Learned estimates of DFT results (not simulated directly)

ML-DFT (r2SCAN) predicts that the (120) surface of Sc5C3As (space group Pbam) has an E_vac − EF of 3.18 eV.
ML-DFT (r2SCAN) gives orthorhombic Li₄Cu₂AlGe₂BS₁₀ (310) (space group P222₁) an ionisation energy of 5.11 eV.
ML-DFT (r2SCAN) gives the V_{La}× defect in cubic La₂AuZn intermetallic (space group Fm3̄m) (La-rich) an E_form of 1.69 eV.
ML-r2SCAN+rVV10 predicts that Ru(101̄1)/ML WSi₂N₄ has a work per unit area to rigidly separate the interface of 0.61 J m-2.
ML-DFT (PBEsol) gives a (001) slab of tetragonal CaY₄Ag₅ intermetallic (space group P4/mmm) a specific surface energy of 0.97 J m-2.
ML-r2SCAN+U gives orthorhombic yttrium molybdenum oxide Y₃MoO₇ (space group C222₁) a bulk modulus K of 152 GPa.
ML-r2SCAN+rVV10 gives a-Se-Sb-Ge (23 at.% Sb and 6 at.% Ge, balance Se) (remark: a learned potential made the glass) a formation energy per atom (E_form) of -0.11 eV per atom.
ML-RPBE gives a (101̄1) slab of hexagonal V₁₆Pt₁₃ intermetallic (space group P6/mmm) a ΔE_H (RPBE) of -0.76 eV.
ML-DFT (r2SCAN) gives monoclinic strontium hafnium zirconium phosphide Sr₂HfZrP₄ (space group P2/m) an estimated energy gap of 0.00 eV.
ML-r2SCAN+rVV10 gives amorphous aluminum phosphorus yttrium tantalum oxide (P/(Al+P+Y+Ta) = 0.26, Y/(Al+P+Y+Ta) = 0.15, Ta/(Al+P+Y+Ta) = 0.04) (remark: a learned potential made the glass) an E of 101 GPa.
ML-DFT (r2SCAN) gives tetragonal uranium gold antimonide UAuSb₂ (101) (space group P4/nmm) a specific surface energy of 0.80 J m-2.
ML-DFT (r2SCAN) predicts that Na2Cr2TiS6 (space group C2/m) has a hole effective mass mp* of 1.22 mₑ.